Rough figures, taken from calculations and perturbed at random.

When the Si-on-Si0.75Ge0.25(001) heterojunction with N incorporated on an interfacial Ge or Si lattice site (1.66×10¹⁴ atoms/cm²) (remark: another sort of site lies lower; the alloy is an ordered stand-in; a nearly equal site gives another shift) is treated with approximate HSE, the shift of ΔEv and ΔEc (Si − Si0.75Ge0.25) is about 0.0 eV.
Within the approximate HSE approximation, the change in the band offsets of Si0.75Ge0.25 relative to Si for Sn incorporated on Ge or Si sites at the boundary between the Si0.75Ge0.25 layer and the underlying Si(110) (1.19×10¹⁴ atoms/cm²) (remark: the alloy is an ordered stand-in) takes the value 0.0 eV.
If approximate HSE is used for H as an interstitial at the interface of In0.5Al0.5P on In0.5Ga0.5P(001) (1.55×10¹⁴ per cm²), the resulting change in the band offsets of In0.5Al0.5P relative to In0.5Ga0.5P is -0.03 eV.
This section concerns Pb in place of Ge at the interface of GaAs on Ge(001) (1.55×10¹⁴ per cm²), whose change in the band offsets of GaAs relative to Ge in approximate HSE is 0.06 eV.
Modelling Pb incorporated on Ge or Si sites at the boundary between the Si0.5Ge0.5 layer and the underlying Si(110) (1.19×10¹⁴ atoms/cm²) (remark: the alloy is an ordered stand-in) with approximate HSE, one finds that the change in the band offsets of Si0.5Ge0.5 relative to Si is about 0.0 eV.
The approximate r²SCAN functional places the change in the band offsets of InAs relative to GaSb for Sc in place of Ga at the interface of InAs on GaSb(001) (1.33×10¹⁴ per cm²) at -0.04 eV.
Within approximate HSE, the shift in the band lineup of Ge with respect to Si for O_i at the Ge/Si(110) heterointerface (1.59×10¹⁴ atoms/cm²) comes to about 0.0 eV.
This section concerns Pb in place of Ge or Si at the interface of Ge on Si(110) (1.59×10¹⁴ per cm²), whose shift in the band lineup of Ge with respect to Si in approximate HSE is about -0.02 eV.
Approximate r²SCAN predicts the change in the band offsets of In0.25Ga0.75As relative to GaAs for interstitial H at the In0.25Ga0.75As/GaAs(001) interface (1.56×10¹⁴ atoms/cm²) to be about 0.0 eV.
As for N substituting for As or P at the In0.5Al0.5As/InP(001) interface (1.43×10¹⁴ atoms/cm²), the change in the band offsets of In0.5Al0.5As relative to InP with approximate r²SCAN comes out at 0.0 eV.
We report the approximate r²SCAN change in the band offsets of Al0.25Ga0.75N relative to GaN for substitutional P on the N site at the Al0.25Ga0.75N/GaN(0001) interface (0.71×10¹⁴ atoms/cm²) as 0.0 eV.
The approximate r²SCAN shift in the band lineup of Ge with respect to Si for substitutional Sn on Ge or Si sites at the Ge/Si(001) interface (1.69×10¹⁴ atoms/cm²) is -0.02 eV.
Modelling N substituting for As or P at the In0.5Ga0.5As/InP(001) interface (1.43×10¹⁴ atoms/cm²) with approximate HSE, one finds that the change in the band offsets of In0.5Ga0.5As relative to InP is about -0.03 eV.
Based on approximate r²SCAN, the shift of ΔEv and ΔEc (Ge − Si0.25Ge0.75) for carbon replacing germanium or silicon at the interface between the Ge layer and the Si0.25Ge0.75(001) substrate (0.79×10¹⁴ atoms/cm²) (remark: the alloy is an ordered stand-in) is estimated at -0.01 eV.
